Q: What does ML-r²SCAN give for a single W ↔ La site swap in W2La11Si10 (space group C2/m, monoclinic) (charge: 0)?
A: The energy to exchange two nearby atoms is 3.17 eV.

Q: What does ML-r²SCAN give for LuB3H12 (space group Fm-3c, cubic)?
A: The mean electron mass is 0.84 m_e.

Task: estimate the ML-r²SCAN result for the (001) facet of Ta2TiScC4 (space group P2/m, monoclinic).
Answer: surface energy 2.65 J/m2

Task: estimate the ML-r²SCAN result for Mo3VGaS8 (space group R3m, rhombohedral) (at 300 kelvin).
Answer: isotopically pure lattice thermal conductivity 14.4 W/(m K)

Task: estimate the ML-PBEsol result for the (110) facet of Ag5Nb5Zr4N4 (space group F-43m, cubic).
Answer: work function 3.78 eV

Task: estimate the ML-r²SCAN result for the (100) facet of Si2GeS6 (space group Fd-3m, cubic).
Answer: ionization energy 6.13 eV

Q: What does ML-r²SCAN give for Hf8AgLaCa2Ra4O24 (space group Pm, monoclinic) (temperature: 300)?
A: The mean lattice thermal conductivity with one isotope of each element at 300 K by the Boltzmann equation in r2SCAN is 1.65 W/(m K).

Q: What does an ML model of a dielectric-dependent hybrid + spin-orbit coupling give for the SrTi0.25Zr0.75O3/Sr0.5Ba0.5TiO3 heterojunction, (001) orientation, at the in-plane lattice constant of KTaO3 (remark: this method failed a lab check)?
A: The hole barrier from the first layer into the second is -0.65 eV.

Task: estimate the ML-r²SCAN result for the (21-30) facet of In2Na3Ca (space group P6/mmm, hexagonal).
Answer: surface energy 0.40 J/m2

Task: estimate the ML-r²SCAN result for RuBaO4 (space group I41, tetragonal).
Answer: mean electron mass 9.5 m_e

Task: estimate the ML-r²SCAN result for the crystalline NbZrN2/amorphous HfO2 interface, interfacial oxygen 4.5 nm⁻² (remark: a learned potential made the glass).
Answer: unrelaxed work of separation 4.75 J/m²

Q: What does ML-PBEsol+U give for beta-quartz-type iron(III) phosphate (remark: without LO-TO splitting)?
A: The top optical phonon is 1185 cm-1.

Task: estimate the ML-r2SCAN+rVV10 with HSE06 band edges result for LiCl(100) [Fm-3m] on top of AgYTe2(100) [P-421m], fit 2.
Answer: valence offset (film less substrate) -2.06 eV

Q: What does ML-r²SCAN give for crystalline Ti3HfC4 on amorphous HfSiO4 (remark: a learned potential made the glass)?
A: The unrelaxed work of separation is 1.15 J/m².

Q: What does ML-r²SCAN give for ScZr2Ru (space group P4mm)?
A: The phonon-limited resistivity at 300 K is 27.2 μΩ cm.

Q: What does ML-r2SCAN+rVV10 give for the Cu(110) [Fm-3m]/ZrSe2(0001) [P-3m1] interface (remark: this method failed a lab check)?
A: The work of separation is 1.16 J/m².